Estimated by a model fitted to DFT

BAs (F-43m), interstitial H atom carrying total charge +1, zinc-blende by surrogate HSE06 => migration energy 0.61 eV
monoclinic Ga2O3, nearest-neighbor pair of a Ga atom at an interstitial site and Nb in place of one Ga atom by surrogate HSE06 => complex binding energy for total charge +3 0.75 eV
InGaZnO4 (P2/m), H_i [-1], ordered crystalline by estimated HSE06 => migration barrier 0.77 eV
polar orthorhombic HfO2, Sn atom occupying a Hf site next to substitutional Zr on the Hf sublattice by estimated HSE06 => binding energy (positive if they attract) (Sn_Hf(-2) + Zr_Hf(0) → Sn_Hf–Zr_Hf(-2)) 0.07 eV